Values estimated by a neural network for real and hypothetical materials (not first-principles results).

[ML-HSE06 with spin–orbit coupling] AlPSb (Sb fraction 0.1875)/ZnSSe (Se fraction 0.875) heterostructure (substrate: AlAs0.3125P0.6875(001)) (remark: this method failed a lab check): valence band step from the second layer to the first layer = 0.63 eV
[ML-r2SCAN] Ru3Ta on amorphous HfSiO4 with 2 O/nm² between them (remark: a learned potential made the glass; this method failed a lab check): effective work function = 4.65 eV
[ML-r2SCAN] La3W4P4 (Immm), (112) surface: E_surf = 1.33 J/m2
[ML-r2SCAN] Zr8Ca3GeTe16O5 (#3), (010) face, from the bulk band edges: valence band maximum below the vacuum level = 5.23 eV
[ML-HSE06] C27H33N3O5 (P1) (remark: without LO-TO splitting): ω_max(Γ) = 3243 cm-1
[ML-r2SCAN] a-Al2O3 with a crystalline W3Pt metal gate (remark: a learned potential made the glass): work of separation with slabs frozen at the interface geometry = 2.54 J/m2
[ML-r²SCAN+rVV10] amorphous Sn42Ga42Zn16 oxide (remark: a learned potential made the glass): per-atom formation energy = -1.83 eV atom⁻¹
[ML-r2SCAN] CsFeGeO4 (Pna21): shear modulus = 18.8 GPa